# Output of a DFT surrogate for real and hypothetical materials (not simulated directly)

Y$_2$(CN$_2$)NBr [Cmmm] by ML-r2SCAN → mean electron mass 0.71 electron masses
C$_{14}$H$_{14}$V [Cc] by ML-r²SCAN+rVV10 → mean electron mass 10.2 electron masses
AgMn(PO$_4$)$_2$ [P2$_1$/c] by ML-r²SCAN+U → mean electron mass 1.96 electron masses
K3Al2V2Ga2O8F9 [P21/m] by ML-r2SCAN → mean electron mass 9.4 electron masses
TiAs$_{27}$H$_{15}$C$_7$O$_7$ [P2$_1$] by ML-r²SCAN+rVV10 → mean electron mass 3.2 electron masses
Ca$_3$In$_2$As$_4$ [C2/c] by ML-r²SCAN+rVV10 → mean electron mass 0.37 electron masses
Cu$_2$ZnSiTe$_2$S$_2$ [P1] by ML-HSE06 with spin-orbit coupling where it matters, over all directions → mean electron mass 0.30 electron masses
SrAg$_2$ThCl$_8$ [Pmmm] by ML-r2SCAN → mean electron mass 6.5 electron masses
TiV(PO$_4$)$_2$ [P1] by ML-r²SCAN+U → mean electron mass 22.1 electron masses
K2CuAuBr6 [I4/mmm] by ML-r²SCAN+rVV10 → mean electron mass 0.235 electron masses
C12H14N8S2 [C2/c] by ML-r²SCAN+rVV10 → mean electron mass 4.8 electron masses
Tl$_5$MnCl$_8$ [P2$_1$/c] by ML-r²SCAN+U+rVV10 → mean electron mass 4.7 electron masses
Fr$_5$Cu$_3$I$_2$F$_6$ [Cmcm] by ML-r²SCAN+rVV10 → mean electron mass 0.40 electron masses
Rb$_2$(OH)Br [P2$_1$/m] by ML-r²SCAN+rVV10 → mean electron mass 0.42 electron masses
Hf$_8$O$_{13}$Se$_3$ [P1] by ML-r2SCAN → mean electron mass 1.68 electron masses
KAgHgSe$_2$ [C2/m] by ML-r²SCAN+rVV10 → mean electron mass 0.163 electron masses
Cs4Na2Tl2Br9Cl3 [Fm-3m] by ML-r²SCAN+rVV10 → mean electron mass 0.38 electron masses
LuScI$_6$ [P1] by ML-r²SCAN+rVV10 → mean electron mass 2.37 electron masses
TlVH15C17O8 [I-4] by ML-r²SCAN+rVV10 → mean electron mass 12.4 electron masses
Ca$_2$MnS$_3$ [Pnma] by ML-r²SCAN+rVV10 → mean electron mass 0.78 electron masses
InSbO$_3$ [Pnma], carriers: electrons by ML-HSE06 with spin-orbit coupling where it matters, over all directions → mean electron mass 0.76 electron masses
VBrF2 [I41/amd] by ML-r²SCAN+U → mean electron mass 10.6 electron masses
Ag10Si3S11 [P-1] by ML-r²SCAN+rVV10 → mean electron mass 0.263 electron masses
LiErP$_4$O$_{12}$ [C2/c] by ML-r2SCAN → mean electron mass 0.54 electron masses
TlAgZn$_2$As$_2$S$_6$ [I$\bar{4}$2m] by ML-r2SCAN → mean electron mass 0.93 electron masses
C14H14N2O [P-1] by ML-r²SCAN+rVV10 → mean electron mass 5.8 electron masses
BaSrGd2Al2O8 [I4/mmm] by ML-r2SCAN → mean electron mass 1.41 electron masses
Cd$_3$Se$_2$S [Pa$\bar{3}$] by ML-r²SCAN+rVV10 → mean electron mass 0.116 electron masses
Rb$_2$NaMoF$_6$ [Fm$\bar{3}$m] by ML-r²SCAN+U → mean electron mass 0.64 electron masses
BiNbO$_2$(SeO$_3$)$_2$ [Aem2] by ML-r²SCAN+rVV10 → mean electron mass 1.35 electron masses
Ra$_2$AuAs [Fm$\bar{3}$m] by ML-r²SCAN+rVV10 → mean electron mass 0.220 electron masses
NaAg$_2$Br$_2$Cl [Cmc2$_1$] by ML-r²SCAN+rVV10 → mean electron mass 0.37 electron masses